Crystal; Space group; Theory; m_h* (DOS) [m0]
Al6 Ba7 O18 Pt1; R-3, #148; ML-DFT (r2SCAN); 15.7